At the ML-DD-RSH-CAM level, the Li_C defect in NaLi2InC2O6 [P21, monoclinic] (remark: further charges may be stable) shows a transition level ε(+/0) measured from the VBM of 2.01 eV.
According to ML-HSE06, the F_S defect in Nb2SbS10 [P21212, orthorhombic] (remark: further charges may be stable) has a transition level ε(+/0) measured from the VBM of 0.40 eV.
According to ML-HSE06, the O_As defect in Ba3As14 [P21/c, monoclinic] (remark: further charges may be stable) has a transition level ε(+/0) measured from the VBM of 0.82 eV.
According to ML-HSE06, the Sm_Zn defect in ZnIn4P4S [R3m, rhombohedral] (remark: further charges may be stable; 4f levels left out) has a transition level ε(+/0) measured from the VBM of 1.39 eV.
At the ML-r2SCAN with HSE06 band edges level, Ga on Be's site in BeSiAsP [I212121] (remark: further charges may be stable) shows a transition level ε(+/0) measured from the VBM of 1.50 eV.
According to ML-DD-RSH-CAM, the La_Ba defect in BaZnO2 [P3121, trigonal] (remark: further charges may be stable) has a transition level ε(+/0) measured from the VBM of 5.41 eV.
At the ML-r2SCAN with HSE06 band edges level, the S_N defect in ScAl3N4 [Cm, monoclinic] (remark: further charges may be stable) shows a transition level ε(+/0) measured from the VBM of 4.22 eV.
According to ML-r2SCAN with HSE06 band edges, C on Ge's site in BaCaGe [P4/ncc] (remark: further charges may be stable) has a transition level ε(+/0) measured from the VBM of 0.35 eV.
At the ML-DD-RSH-CAM level, the F_S defect in CaS [Fm-3m, cubic] (remark: further charges may be stable) shows a transition level ε(+/0) measured from the VBM of 3.98 eV.
At the ML-r2SCAN with HSE06 band edges level, the Au_i defect in AuTa7O19 [P-6c2, hexagonal] (remark: further charges may be stable) shows a transition level ε(+/0) measured from the VBM of 2.42 eV.
At the ML-HSE06 level, the Cu_Be defect in BeS [F-43m, cubic] (remark: further charges may be stable) shows a transition level ε(+/0) measured from the VBM of 0.01 eV.
At the ML-HSE06 level, the Al_Ge defect in Ag2GeO3 [P212121, orthorhombic] (remark: further charges may be stable) shows a transition level ε(+/0) measured from the VBM of 0.08 eV.
At the ML-HSE06 level, the Nb_Zr defect in CaZrO3 [Pnma, orthorhombic] (remark: further charges may be stable) shows a transition level ε(+/0) measured from the VBM of 4.40 eV.
According to ML-HSE06, the W_Nb defect in Nb2O5 [C2/c, monoclinic] (remark: further charges may be stable) has a transition level ε(+/0) measured from the VBM of 3.55 eV.
At the ML-HSE06 level, the F_O defect in CaSO4 [Cmcm, orthorhombic] (remark: further charges may be stable) shows a transition level ε(+/0) measured from the VBM of 3.52 eV.
According to ML-HSE06, the Te_i defect in HgBeTe2 [I-42d, tetragonal] (remark: further charges may be stable) has a transition level ε(+/0) measured from the VBM of 0.40 eV.
According to ML-r2SCAN with HSE06 band edges, Sc-site Eu in ordered Sc0.25Ga0.75N [Cm] (remark: further charges may be stable) has a transition level ε(+/0) measured from the VBM of 0.64 eV.
According to ML-HSE06, the Na_i defect in NaPO3 [P-1, triclinic] (remark: further charges may be stable) has a transition level ε(+/0) measured from the VBM of 6.52 eV.
At the ML-r2SCAN with HSE06 band edges level, the V_O defect in Cs2U2O7 [I4cm, tetragonal] (remark: further charges may be stable) shows a transition level ε(+/0) measured from the VBM of 3.02 eV.
According to ML-HSE06, Y on Cd's site in CdGeP2 [I-42d] (remark: further charges may be stable) has a transition level ε(+/0) measured from the VBM of 1.61 eV.
According to ML-r2SCAN with HSE06 band edges, the Pd_Mg defect in melilite-type Ba2MgGe2O7 (remark: further charges may be stable) has a transition level ε(+/0) measured from the VBM of 2.32 eV.
At the ML-HSE06 level, the Tm_Hg defect in Hg2GeO4 [Fddd, orthorhombic] (remark: further charges may be stable; 4f levels left out) shows a transition level ε(+/0) measured from the VBM of 2.28 eV.
According to ML-HSE06, Si on Ga's site in ZnGa3SeN3 [P1] (remark: further charges may be stable) has a transition level ε(+/0) measured from the VBM of 2.59 eV.
According to ML-DD-RSH-CAM, the V_O defect in PbHg2O2 [R-3m, rhombohedral] (remark: further charges may be stable) has a transition level ε(+/0) measured from the VBM of 0.85 eV.